Estimated by a model fitted to DFT

Within surrogate r2SCAN+rVV10, a tetragonal TiAl3 (112)/orthorhombic BaSiN2 (010) stack (remark: this method failed a lab check: work of separation) is found to have an interfacial work of separation of 0.5 J/m2.
an orthorhombic Ta3S2 (010)/Cu3Au-type NbIr3 (110) stack was studied in surrogate r2SCAN+rVV10, where its interfacial work of separation equals 2.2 J/m2.
P6/mmm ZrB2(10-11) on C2/m NbSb2(10-1) was studied in surrogate r2SCAN+rVV10, where its interfacial work of separation equals 1.8 J/m2.
Li (110) on a WSi2 (110) substrate was studied in surrogate r2SCAN+rVV10 (remark: this method has passed no lab check, and failed one on pairs that react), where its interfacial work of separation equals 2 J/m2.
a B1 NdSb (100)/hexagonal WS2 (0001) stack was studied in surrogate r2SCAN+rVV10 (remark: this method failed a lab check: work of separation), where its interfacial work of separation equals 0.4 J/m2.
a cubic SrSe (100)/tetragonal Cs2HgO2 (110) stack was studied in surrogate r2SCAN+rVV10, where its interfacial work of separation equals 0.5 J/m2.
Within surrogate r2SCAN+rVV10, a L12 TmIn3 (110)/cubic Mg2Sn (110) stack (remark: this method failed a lab check: work of separation) is found to have an interfacial work of separation of 1.5 J/m2.
Within surrogate r2SCAN+rVV10, a cubic Laves phase YRh2 (100)/matlockite-type BaHBr (001) stack (remark: this method failed a lab check: work of separation) is found to have an interfacial work of separation of 0.6 J/m2.
a face-centered cubic Au (100)/hexagonal Mg (0001) stack was studied in surrogate r2SCAN+rVV10, where its interfacial work of separation equals 2.8 J/m2.
Within surrogate r2SCAN+rVV10, Al(111) on Mg-ended MgB2(0001) (aluminium diboride structure) (remark: this method has passed no lab check, and failed one on pairs that react) is found to have an interfacial work of separation of 1.8 J/m2.
Within surrogate r2SCAN+rVV10, a cubic LaPb3 (111)/rhombohedral RbLuO2 (0001) stack (remark: this method failed a lab check: work of separation) is found to have an interfacial work of separation of 0.4 J/m2.
Within surrogate r2SCAN+rVV10, a tetragonal TiAl3 (001)/tetragonal Sn (101) stack is found to have an interfacial work of separation of 2.3 J/m2.